A fitted model's guesses for possibly hypothetical materials.

AlP0.75Sb0.25/In0.5Al0.25Ga0.25P heterojunction, coherently strained to (001)-oriented GaP by ML-HSE06 + spin-orbit coupling (remark: this method failed a lab check) → electron barrier from the first layer into the second 0.4 eV
Al0.125Ga0.875As0.4375Sb0.5625/In0.4375Ga0.5625P on InP(001) by ML-HSE06 + spin-orbit coupling (remark: this method failed a lab check) → electron barrier from the first layer into the second -0.1 eV
In0.375Ga0.625As0.375Sb0.625/GaAs0.125Sb0.875 heterojunction, coherently strained to (001)-oriented InP by ML-HSE06 + spin-orbit coupling (remark: this method failed a lab check) → electron barrier from the first layer into the second 0.4 eV
AlAs0.625Sb0.375/In0.8125Al0.1875As0.0625P0.9375 heterojunction, coherently strained to (001)-oriented In0.375Ga0.625As by ML-HSE06 + spin-orbit coupling (remark: this method failed a lab check) → electron barrier from the first layer into the second -0.3 eV
In0.625Al0.375P/Al0.6875Ga0.3125As0.875P0.125 heterojunction, coherently strained to (001)-oriented InP by ML-HSE06 + spin-orbit coupling (remark: this method failed a lab check) → electron barrier from the first layer into the second -0.1 eV
Hg0.0625Mg0.9375S/AlAs0.125P0.875 heterojunction, coherently strained to (001)-oriented In0.1875Al0.8125As by ML-HSE06 + spin-orbit coupling (remark: this method failed a lab check) → electron barrier from the first layer into the second -0.3 eV
InAs/Al0.375Ga0.625Sb heterojunction, coherently strained to (001)-oriented AlAs0.125Sb0.875 by ML-HSE06 + spin-orbit coupling (remark: this method failed a lab check) → electron barrier from the first layer into the second 1.2 eV
AlP0.875Sb0.125/Si heterojunction, coherently strained to (110)-oriented Ge by ML-HSE06 + spin-orbit coupling (remark: this method failed a lab check) → electron barrier from the first layer into the second -0.2 eV
In0.9375Ga0.0625As/Al0.9375Ga0.0625As0.375Sb0.625 heterojunction, coherently strained to (110)-oriented InP by ML-HSE06 + spin-orbit coupling (remark: this method failed a lab check) → electron barrier from the first layer into the second 0.9 eV
In0.625Ga0.375As/InAs0.8125P0.1875 on In0.375Al0.625As(001) by ML-HSE06 + spin-orbit coupling (remark: this method failed a lab check) → electron barrier from the first layer into the second 0.0 eV
Si0.53125Ge0.46875/In0.0625Al0.4375Ga0.5Sb heterojunction, coherently strained to (001)-oriented Hg0.5Mg0.5Se by ML-HSE06 + spin-orbit coupling (remark: this method failed a lab check) → electron barrier from the first layer into the second 1.0 eV
In0.8125Ga0.1875As/In0.5Al0.5As0.625P0.375 heterojunction, coherently strained to (110)-oriented InP by ML-HSE06 + spin-orbit coupling (remark: this method failed a lab check) → electron barrier from the first layer into the second 0.7 eV
InP/Hg0.125Cd0.875S heterojunction, coherently strained to (001)-oriented ZnS0.25Te0.75 by ML-HSE06 + spin-orbit coupling (remark: this method failed a lab check) → electron barrier from the first layer into the second -0.3 eV
Ge/In0.75Ga0.25As0.8125P0.1875 heterojunction, coherently strained to (001)-oriented In0.1875Al0.8125As by ML-HSE06 + spin-orbit coupling (remark: this method failed a lab check) → electron barrier from the first layer into the second -0.3 eV
Al0.9375Ga0.0625Sb/In0.375Al0.625As0.375Sb0.625 on InP(110) by ML-HSE06 + spin-orbit coupling (remark: this method failed a lab check) → electron barrier from the first layer into the second 0.1 eV
Hg0.125Zn0.5Mg0.375S0.6875Se0.3125/In0.25Al0.75As heterojunction, coherently strained to (001)-oriented InP by ML-HSE06 + spin-orbit coupling (remark: this method failed a lab check) → electron barrier from the first layer into the second 0.4 eV
In0.1875Ga0.8125As0.3125Sb0.6875/AlAs heterojunction, coherently strained to (001)-oriented GaAs0.1875Sb0.8125 by ML-HSE06 + spin-orbit coupling (remark: this method failed a lab check) → electron barrier from the first layer into the second 0.2 eV
GaAs0.875P0.125/In0.0625Al0.25Ga0.6875As heterojunction, coherently strained to (001)-oriented In0.375Ga0.625As by ML-HSE06 + spin-orbit coupling (remark: this method failed a lab check) → electron barrier from the first layer into the second 0.1 eV
CdSe0.375Te0.625/CdTe on GaSb(001) by ML-HSE06 + spin-orbit coupling (remark: this method failed a lab check) → electron barrier from the first layer into the second 0.4 eV
InAs0.9375Sb0.0625/In0.3125Al0.6875Sb on GaSb(110) by ML-HSE06 + spin-orbit coupling (remark: this method failed a lab check) → electron barrier from the first layer into the second 1.4 eV
ZnTe/InAs0.0625P0.9375 heterojunction, coherently strained to (110)-oriented InP by ML-HSE06 + spin-orbit coupling (remark: this method failed a lab check) → electron barrier from the first layer into the second -1.1 eV
In0.0625Ga0.9375Sb/In0.4375Al0.5625As heterojunction, coherently strained to (001)-oriented GaSb by ML-HSE06 + spin-orbit coupling (remark: this method failed a lab check) → electron barrier from the first layer into the second -0.2 eV
ZnSe0.9375Te0.0625/GaP0.75Sb0.25 heterojunction, coherently strained to (110)-oriented GaAs by ML-HSE06 + spin-orbit coupling (remark: this method failed a lab check) → electron barrier from the first layer into the second 0.2 eV
Hg0.0625Zn0.9375S0.8125Te0.1875/GaAs heterojunction, coherently strained to (110)-oriented Ge by ML-HSE06 + spin-orbit coupling (remark: this method failed a lab check) → electron barrier from the first layer into the second 0.1 eV